Formula & Theory & Free energy of grain boundary segregation [eV] \\
\hline
Cu with F in solid solution (700 K) & ML-r2SCAN & -0.92 \\
Ni with Mg in solid solution (550 K) & ML-r2SCAN & -0.58 \\
Cu with Li in solid solution (500 K) & ML-r2SCAN & -0.25 \\
Mo with Sn in solid solution (550 K) & ML-r2SCAN & -0.93 \\
Cu with Re in solid solution (500 K) & ML-r2SCAN & -0.26 \\
Bi in Cu at 400 K & ML-r2SCAN & -1.05 \\
Au with Y in solid solution (550 K) & ML-r2SCAN & -0.44 \\
P in Ru at 750 K & ML-r2SCAN & -1.40 \\
W with Ge in solid solution (550 K) & ML-r2SCAN & -1.52 \\
Al with Cd in solid solution (850 K) & ML-r2SCAN & -0.37 \\
Al with Au in solid solution (900 K) & ML-r2SCAN & -0.43 \\
Ge solute in hcp Co at 800 K & ML-r2SCAN & -0.28 \\
Cr in W at 900 K & ML-r2SCAN & -0.58 \\
Ir with B in solid solution (500 K) & ML-r2SCAN & -1.69 \\
Ta with Zr in solid solution (450 K) & ML-r2SCAN & -0.55 \\
Mo with In in solid solution (850 K) & ML-r2SCAN & -0.90 \\
Au with Br in solid solution (650 K) & ML-r2SCAN & -0.55 \\
Al with Tl in solid solution (850 K) & ML-r2SCAN & -0.74 \\
O in Ag at 600 K & ML-r2SCAN & -0.36 \\
Ru with C in solid solution (800 K) & ML-r2SCAN & -1.04 \\
Cu with Mn in solid solution (850 K) & ML-r2SCAN & -0.23 \\
Cu with P in solid solution (650 K) & ML-r2SCAN & -0.85 \\
Cu with Be in solid solution (700 K) & ML-r2SCAN & -0.40 \\
Li in hcp Co at 550 K & ML-r2SCAN & -0.20 \\